Approximate values from a learned model for known or invented materials

Calculations on the junction between β-Al0.75In0.25GaO3 and β-AlGaO3, strained to β-Al0.25Ga1.75O3 (001) with an ML model of a dielectric-dependent hybrid + SOC (remark: this method failed a lab check) yield a valence band discontinuity ΔEv (positive if higher in β-Al0.75In0.25GaO3) of 0.09 eV. With ML-r2SCAN+U, we obtain for the MoCr3Fe4O12(100) surface (Im-3, #204) (from the bulk band edges) an IP of 5.47 eV. With ML-HSE06 + SOC, we obtain for the junction between InAs0.8125Sb0.1875 and In0.1875Al0.8125Sb, strained to InP (110) (remark: this method failed a lab check) a conduction band discontinuity ΔEc (positive if higher in In0.1875Al0.8125Sb) of 0.75 eV. With ML-r2SCAN+rVV10, we obtain for TiAl(101) in contact with ZrSi(210) (remark: this method failed a lab check) an ideal work of separation of 2.97 J m-2.